Surrogate-model predictions

Cu$_{2}$GeTe$_{3}$(010)/Ga(111) interface / surrogate r2SCAN+rVV10 / work of separation: 0.86 J/m²
R-3m PtCoO2(0001) on P-3m1 Ta2C(01-11) / surrogate r2SCAN+rVV10 / work of separation: 5.85 J/m²
K$_{2}$HgO$_{2}$(001)/ZnSnP$_{2}$(100) interface / surrogate r2SCAN+rVV10 / work of separation: 0.55 J/m²
Ni$_{2}$In$_{3}$(01$\bar{1}$1)/WTe$_{2}$(001) interface / surrogate r2SCAN+rVV10 / work of separation: 0.76 J/m²
Ti$_{3}$O(10$\bar{1}$1)/Hf(10$\bar{1}$0) interface / surrogate r2SCAN+rVV10 / work of separation: 4.02 J/m²
cubic TaN(100)/SnSb$_{2}$Te$_{4}$(0001) interface / surrogate r2SCAN+rVV10 (remark: this method failed a lab check: work of separation) / work of separation: 0.93 J/m²
fcc Co(100)/Ag$_{3}$Sn(001) interface / surrogate r2SCAN+rVV10 / work of separation: 2.6 J/m²
Ni(001) deposited on RhSi(110) / surrogate r2SCAN+rVV10 (remark: this method has passed no lab check, and failed one on pairs that react) / work of separation: 3.97 J/m²
Fd-3m LuIr2(110) on Fm-3m Rb2Te(110) / surrogate r2SCAN+rVV10 (remark: this method failed a lab check: work of separation) / work of separation: 1.1 J/m²
Ni$_{2}$Si(001)/Pd$_{2}$Ge(11$\bar{2}$1) interface / surrogate r2SCAN+rVV10 / work of separation: 3.01 J/m²
PrB$_{6}$(111)/Li(100) interface / surrogate r2SCAN+rVV10 / work of separation: 1.56 J/m²
TiSi$_{2}$(010) [Fddd]/ZrB$_{2}$(0001) interface / surrogate r2SCAN+rVV10 / work of separation: 4.04 J/m²
Pm-3n Mo3Ga(110) on Fm-3m Pt(111) / surrogate r2SCAN+rVV10 / work of separation: 5.32 J/m²
Fm-3m Pt(111) on Pm-3m LaPd3(100) / surrogate r2SCAN+rVV10 / work of separation: 3.79 J/m²
IrO$_{2}$(110)/tetragonal BaTiO$_{3}$(100) interface / surrogate r2SCAN+rVV10 (remark: this method failed a lab check: work of separation) / work of separation: 2.25 J/m²
Ag$_{3}$Sn(001)/ScAl$_{3}$(111) interface / surrogate r2SCAN+rVV10 / work of separation: 1.94 J/m²